# Neural-network predictions for possibly hypothetical materials (not calculations)

| formula | symmetry | system | functional | remark | result |
|---|---|---|---|---|---|
| non-crystalline S<sub>3</sub>Ge<sub>69</sub>Sb<sub>28</sub> | - | - | ML-r2SCAN with HSE06's shift | a learned potential made the glass; this method failed a lab check | estimated Tauc optical gap 0.3 eV |
| Pd3TiAs4 | P-3 | - | ML-r2SCAN | - | bulk modulus K 125 GPa |
| K5LiBi2 | C2/c | - | ML-r2SCAN+rVV10 | - | ΔH<sub>f</sub> -0.5 eV per atom |
| Co<sub>2</sub>VGa<sub>3</sub> | P4/mmm, no. 123 | - | ML-r2SCAN | - | ΔH<sub>f</sub> -0.2 eV per atom |
| Zr<sub>2</sub>Ta<sub>4</sub>Si<sub>3</sub>C<sub>3</sub> | C2/c, no. 15 | - | ML-r2SCAN | - | bare plasma frequency ω<sub>pl</sub> 3.9 eV |
| Cu<sub>2</sub>NiRh<sub>5</sub>B<sub>2</sub>(110) surface | P4/mbm, no. 127 | - | ML-r2SCAN | - | WF 4.8 eV |
| Tl2PbSnCl6 | P-31c | - | ML-r2SCAN+rVV10 | - | conduction-band effective mass 0.7 m0 |
| Pa<sub>3</sub>Cr<sub>7</sub>Rh(110) surface | Pbam, no. 55 | - | ML-r2SCAN | - | surface energy σ 1.9 J m-2 |
| Y2Mn2O5 | Cm | - | ML-r2SCAN+U | - | estimated bandgap energy 2.2 eV |
| BeGeP2 | Pna21 | Ge vacancy | ML-r2SCAN with HSE06 band edges | further charges may be stable | charge-state transition level (-/0) referenced to the VBM 1.3 eV |
| Ba<sub>7</sub>W(FeO<sub>3</sub>)<sub>6</sub> | R-3, no. 148 | - | ML-HSE06 | - | estimated bandgap energy 1.0 eV |
| amorphous Ti45Ta22La20Ba13 oxide | - | - | ML-r2SCAN+rVV10 | a learned potential made the glass | Young's modulus E 87 GPa |
| ZrSn2Se6 | P-3m1 | - | ML-r2SCAN+rVV10 | - | ΔH<sub>f</sub> -0.8 eV per atom |
| KTe2 | Imm2 | (031) surface | ML-r2SCAN | - | WF 4.1 eV |
| Ba3InBi3 | Cmce | - | ML-r2SCAN+rVV10 | - | conduction-band effective mass 0.5 m0 |
| Si–Si<sub>0.71875</sub>Ge<sub>0.28125</sub> heterointerface, pseudomorphic on GaAs(001) | - | - | ML-HSE06 + SOC | this method failed a lab check | valence-band offset (Si minus Si<sub>0.71875</sub>Ge<sub>0.28125</sub>) -0.1 eV |